Learned estimates of DFT results for known or invented materials.

* a-SiO2-Al2O3-Y2O3 (molar ratio 61.1:22.2:16.7): an ML model of a learned potential specific mass 3.17 g/cm3